Machine-learning estimates, not calculations

ML-predicted DFT-HSE06 gives Be on Zr's site next to Ge on Zr's site in monoclinic ZrO2 (P21/c) a pair binding energy for Fermi energy at mid-gap (energy cost of separating the pair) of 0.43 eV.

surrogate DFT-HSE06 predicts that a B-vacancy complex in cubic diamond (C) has a pair binding energy for B_C^{1-} + Va_C^{0} → (B_C-Va_C)^{1-} (energy cost of separating the pair) of 2.33 eV.

ML-estimated DFT-HSE06 predicts that C migration by the interstitial mechanism in InP (F-43m) (zinc-blende, charge -2) has a migration barrier of 1.38 eV.

ML-estimated DFT-HSE06 gives Al at the Ca position next to the H interstitial in cubic CaF2 (remark: shallow levels aren't counted) a (2-/0) transition level above the valence band of 9.39 eV.

estimated DFT-HSE06 gives Se on O's site next to interstitial O in monoclinic HfO2 (P21/c) (remark: shallow levels aren't counted) a (4+/6+) transition level above the valence band of 0.26 eV.

ML-estimated DFT-HSE06 predicts that the H interstitial next to the O self-interstitial in wurtzite ZnO has a pair binding energy for Fermi energy at the conduction band edge (energy cost of separating the pair) of 0.31 eV.

ML-DFT-HSE06 gives Ge at the Ga position next to Y at the Ga position in β-Ga2O3 a pair binding energy for Fermi energy at the conduction band edge (energy cost of separating the pair) of 0.05 eV.

ML-predicted DFT-HSE06 gives Ni at the Cu position next to a vacant Cu site in cuprite Cu2O (remark: shallow levels aren't counted) a (1-/0) acceptor level above the valence band of 1.12 eV.

ML-estimated DFT-HSE06 predicts that a substitutional Sb atom next to the Cr interstitial in Ge-I has a pair binding energy for Sb_Ge^{1+} + Cr_i^{0} → (Sb_Ge-Cr_i)^{1+} (energy cost of separating the pair) of 0.15 eV.

ML-estimated DFT-HSE06 predicts that Ti at the Si position next to the Cu interstitial in 4H-SiC (P63mc, #186) has a pair binding energy for Fermi energy at the valence band edge (energy cost of separating the pair) of 0.6 eV.

ML-estimated DFT-HSE06 gives the Be interstitial next to the Fe interstitial in h-BN (remark: shallow levels aren't counted) a (1-/0) acceptor level below the conduction band of 0.46 eV.

ML-DFT-HSE06 gives Re at the Mo position next to Ta at the Mo position in 2H-MoS2 (P63/mmc, #194) a pair binding energy for Re_Mo^{0} + Ta_Mo^{1-} → (Re_Mo-Ta_Mo)^{1-} (energy cost of separating the pair) of -0.06 eV.

surrogate DFT-HSE06 predicts that Ca at the Hf position next to W at the Hf position in HfZrO4 (Pc, #7) (atomically ordered alloy) (remark: shallow levels aren't counted) has a (2-/1-) double acceptor level above the valence band of 3.85 eV.

ML-DFT-HSE06 predicts that C on Si's site next to interstitial Mn in diamond cubic Si (Fd-3m) (remark: shallow levels aren't counted) has a (1+/2+) double donor level above the valence band of 0.25 eV.

estimated DFT-HSE06 gives Nb_i diffusion in YOF (R-3m, #166) (rhombohedral, q = +2) a migration barrier of 1.97 eV.

ML-DFT-HSE06 gives P at the Ge position next to Sn at the Si position in zinc blende SiGe (atomically ordered alloy) (remark: shallow levels aren't counted) a (0/1+) donor level above the valence band of 1 eV.

ML-estimated DFT-HSE06 gives Sc at the Sn position next to the C interstitial in tetragonal rutile SnO2 (remark: shallow levels aren't counted) a (1+/3+) transition level above the valence band of 2.45 eV.

estimated DFT-HSE06 predicts that interstitial K next to interstitial N in wurtzite AlN (P63mc) (remark: shallow levels aren't counted) has a (1+/2+) double donor level above the valence band of 1.29 eV.

ML-estimated DFT-HSE06 predicts that Fe at the Y position next to the O self-interstitial in cubic Y2O3 (remark: shallow levels aren't counted) has a (2-/0) transition level above the valence band of 2.12 eV.

estimated DFT-HSE06 predicts that Ni at the Zr position next to the H interstitial in zircon-type ZrSiO4 has a pair binding energy for Ni_Zr^{2-} + H_i^{1-} → (Ni_Zr-H_i)^{3-} (energy cost of separating the pair) of -0.37 eV.

ML-DFT-HSE06 gives P on In's site next to interstitial vanadium (V, which isn't a vacancy) in bixbyite In2O3 (Ia-3) a pair binding energy for P_In^{2+} + vanadium_i^{3+} → (P_In-vanadium_i)^{5+} (energy cost of separating the pair) of -0.83 eV.

surrogate DFT-HSE06 gives a vacant Si site next to the Cu interstitial in α-quartz SiO2 (P3221, #154) a pair binding energy for Va_Si^{0} + Cu_i^{1+} → (Va_Si-Cu_i)^{1+} (energy cost of separating the pair) of 2.71 eV.

ML-predicted DFT-HSE06 predicts that Sr at the Ge position next to the Ge self-interstitial in alpha-quartz GeO2 has a pair binding energy for Fermi energy at the conduction band edge (energy cost of separating the pair) of 1.2 eV.

ML-estimated DFT-HSE06 gives Cl at the O position next to Sr at the Al position in sapphire (Al2O3) a pair binding energy for neutral pair from neutral constituents (energy cost of separating the pair) of 8.05 eV.